Surrogate-model predictions

Crystal; Symmetry; Case; Functional; Remark; Result
bixbyite yttrium(III) oxide; -; copper interstitial migration, 2+ charge state; ML-estimated r2SCAN; -; migration barrier 0.89 eV
sphalerite (zinc(II) sulfide); -; F(S)–Ti(Zn) complex; surrogate HSE06; -; E_bind for F(S)^+ + Ti(Zn)^0 -> (F(S)-Ti(Zn))^+ (positive = bound) 0.67 eV
rhombohedral lithium metatantalate; -; boron interstitial migration, 1- charge state; ML-HSE06; -; migration barrier 1.46 eV
HfZrO4; Pc; Ca on Hf's site next to Na on Hf's site, an ordered alloy; ML-predicted HSE06; -; E_bind for Ca(Hf)^2- + Na(Hf)^- -> (Ca(Hf)-Na(Hf))^3- (positive = bound) 0.22 eV
Ga2O3; C2/m; Ba migration by the vacancy mechanism, β-phase, on Ga's site, paired with a vacancy of Ga, charge -4; ML-estimated r2SCAN; -; migration barrier 2.43 eV
4H-carborundum; #186; C(Si)–Te(Si) complex; ML-HSE06; -; E_bind for C(Si)^0 + Te(Si)^+ -> (C(Si)-Te(Si))^+ (positive = bound) 0.51 eV
zinc-blende boron nitride; -; diffusion of nitrogen-site chlorine via nitrogen vacancies, 3+ charge state; ML-predicted r2SCAN; -; migration barrier 6.87 eV
NiSi; Pnma; Ge migration by the vacancy mechanism, orthorhombic, on Ni's site, paired with a vacancy of Ni; estimated r2SCAN; -; migration barrier 2.38 eV
magnesia; -; I(O)–P(O) complex; ML-HSE06; shallow levels aren't counted; transition level ε(2-/0) measured from the VBM 6.39 eV
wurtzite GaN; P63mc; P on N's site next to interstitial C; surrogate HSE06; -; E_bind for P(N)^+ + C(i)^2+ -> (P(N)-C(i))^3+ (positive = bound) 0.99 eV
monoclinic zirconium oxide; #14; B(Zr)–La(Zr) complex; estimated HSE06; shallow levels aren't counted; transition level ε(+/2+) measured from the VBM 0.17 eV
hexagonal La2O3; P-3m1; Sn on La's site next to interstitial vanadium (V, which isn't a vacancy); estimated HSE06; shallow levels aren't counted; transition level ε(+/2+) measured down from the CBM 1.92 eV